Estimated by a model fitted to DFT

| Compound | Space group | System | Theory | Remark | Result |
|---|---|---|---|---|---|
| monoclinic HfO2 | P21/c | F on O's site next to Nb on Hf's site | surrogate HSE06 | - | E_bind (isolated defects minus complex) for (F(O)-Nb(Hf))^2+ from F(O)^+ + Nb(Hf)^+ -0.31 eV |
| bixbyite indium oxide | - | Se(O)-Cl(O) | ML-estimated HSE06 | shallow levels aren't counted | (3+/+) transition level above the valence band 1.09 eV |